All values below are estimates from a machine-learned model of what the named method would give, not calculations or measurements. Some random noise has been added.

As for nitrogen on the Si sublattice located at the Si (110)/Nb₃Ga₂ boundary (remark: an idealized interface), the segregation energy (energy change on moving the dopant from inside the semiconductor to its most stable interface site) with ML-predicted r2SCAN comes out at -2.22 eV.
Note on antimony substituting for Si at the interface of HfGe on Si (110) (remark: an idealized interface): segregation energy (dopant energy at the best interface site minus that inside the semiconductor) with ML-predicted r2SCAN is about -1.0 eV.
Based on ML-predicted r2SCAN, the energy of segregation (dopant at the optimal interface site minus dopant in the semiconductor) for an interface between Ti₅Sn₃ and Si (100) containing magnesium on the Si sublattice (remark: an idealized interface) is estimated at -3.2 eV.
Entry for an extra sodium atom between lattice sites at the interface of La₀.₆Al₀.₄O₁.₅ on Ge (100) (remark: an idealized interface; a learned potential made the glass): ML-predicted r2SCAN segregation energy (energy change on moving the dopant from inside the semiconductor to its most stable interface site) = -2.4 eV.
In this work, the bulk-to-interface segregation energy for the Li/Ge (111) heterointerface hosting a single lithium interstitial (remark: an idealized interface) at the ML-predicted r2SCAN level is -0.1 eV.
For the segregation energy (best interface site versus semiconductor bulk, negative values favour pile-up) of molybdenum at an interstitial site at the Si (100) face beneath a layer of Rh (remark: an idealized interface), ML-predicted r2SCAN yields -2.7 eV.
As for an interface between Hf₅Si₃ and SiGe (110) containing a single selenium atom replacing Si (remark: an idealized interface), the segregation energy (dopant energy at the best interface site minus that inside the semiconductor) with ML-predicted r2SCAN comes out at -2.3 eV.
Note that the ML-predicted r2SCAN segregation energy (negative when the best interface site is more stable than a site inside the semiconductor) for the Be_Ge substitutional defect at the boundary between Ge (110) and a film of Ru (remark: an idealized interface) is -1.6 eV.
